Machine-learning estimates, not calculations

| crystal | functional | remark | work of separation [J/m²] |
|---|---|---|---|
| Zr₃GeO₈(001) (I4̄2m) with a ScN(100) (Fm3̄m) overlayer | estimated r2SCAN+rVV10 | - | 1.46 |
| ThCu₂P₂(0001) (P3̄m1) with a HfTe₂(0001) (P3̄m1) overlayer | estimated r2SCAN+rVV10 | this method failed a lab check: work of separation | 0.85 |